Tl8VP7O24 in P-4
functional: ML-r2SCAN with spin–orbit coupling
r2SCAN band gap with spin-orbit coupling: 1.35 eV

LiSb3O8 in P2_1/c, no. 14
functional: ML-r2SCAN with spin–orbit coupling
r2SCAN band gap with spin-orbit coupling: 2.02 eV

Sn5Pb4Au2O18 in Pc, no. 7
functional: ML-r2SCAN with spin–orbit coupling
r2SCAN band gap with spin-orbit coupling: 1.17 eV

K4RbBr5 in Immm
functional: ML-r2SCAN with spin–orbit coupling
r2SCAN band gap with spin-orbit coupling: 4.94 eV

Ba3(BS3)2 in R-3c
functional: ML-r2SCAN with spin–orbit coupling
r2SCAN band gap with spin-orbit coupling: 2.92 eV

ZnTi(AlO3)2 in P2_1/c, no. 14
functional: ML-r2SCAN with spin–orbit coupling
r2SCAN band gap with spin-orbit coupling: 3.47 eV

Be2InAgClF13 in P-1, no. 2
functional: ML-r2SCAN with spin–orbit coupling
r2SCAN band gap with spin-orbit coupling: 1.46 eV

CsBi4F13 in I-4, no. 82
functional: ML-r2SCAN with spin–orbit coupling
r2SCAN band gap with spin-orbit coupling: 4.88 eV

C7H4Ag3O5Si in P2_1/c, no. 14
functional: ML-r2SCAN with spin–orbit coupling
r2SCAN band gap with spin-orbit coupling: 2.15 eV

ordered Hf0.5Ti0.5O2 in Pcca, no. 54
functional: ML-r2SCAN with spin–orbit coupling
r2SCAN band gap with spin-orbit coupling: 3.31 eV

NaGaGe2Cl6 in R3
functional: ML-r2SCAN with spin–orbit coupling
r2SCAN band gap with spin-orbit coupling: 3.52 eV

Rb2CuCl3 in Pnma, no. 62
functional: ML-r2SCAN with spin–orbit coupling
r2SCAN band gap with spin-orbit coupling: 2.56 eV